Rough figures, taken from calculations and perturbed at random

Formula & System & Theory & Ε(-1/-2) above the valence band maximum [eV] \\
\hline
β-Ga2O3 & Li on Ga's site next to Zn on Ga's site & approximate HSE06 & 1.92 \\